Crystal	Method	Remark	Ideal work of separation (W$_{sep}$) [J/m^2]
Sn(100) on ZrO2(100) (polar orthorhombic hafnia structure)	ML-r2SCAN+rVV10	this method failed a lab check	0.52
AgMg(110) on Ta-ended Ta2AlC(0001) (211 MAX structure)	ML-r2SCAN+rVV10	this method failed a lab check	3.21
Tl(0001) in contact with TaSi$_2$(11$\bar{2}$1)	ML-r2SCAN+rVV10	this method failed a lab check	1.39
Na(110) in contact with Bi$_2$O$_3$(010)	ML-r2SCAN+rVV10	this method failed a lab check	0.71
Ni(111) in contact with B-terminated MoB$_2$(0001)	ML-r2SCAN+rVV10	this method failed a lab check	4.31
Rh(111) on SrSnO3(001) (orthorhombic perovskite structure)	ML-r2SCAN+rVV10	this method failed a lab check	1.92
RuAl(110) in contact with TaSi$_2$(0001)	ML-r2SCAN+rVV10	this method failed a lab check	4.71
CuAu(101) on HfO2(001) (tetragonal zirconia structure)	ML-r2SCAN+rVV10	this method failed a lab check	0.78
Fe(110) on Co-ended CoSi(111) (FeSi structure)	ML-r2SCAN+rVV10	this method failed a lab check	4.08
Al(001) in contact with NbSi$_2$(11$\bar{2}$1)	ML-r2SCAN+rVV10	this method failed a lab check	2.56
Ag(111) in contact with V$_2$C(111)	ML-r2SCAN+rVV10	this method failed a lab check	2.33
Pb(111) in contact with Ca-terminated CaZrO$_3$(010)	ML-r2SCAN+rVV10	this method failed a lab check	0.57